Values estimated by a neural network:

compound, symmetry, theory, optical dielectric constant
BaCaCuO3, C2/m, ML-HSE06, 4.39